Estimated by a model fitted to DFT

Calculations on an Al$_3$Sc(111)/Mo-terminated Mo$_3$Si(110) stack with ML-predicted r2SCAN+rVV10 (remark: this method has passed no lab check, and failed one on pairs that react) yield a separation work of 3.84 J/m².